| crystal | symmetry | theory | work function [eV] |
|---|---|---|---|
| (113) PtAuAl4 surface | P4/mmm, No. 123 | ML-r²SCAN | 4.44 |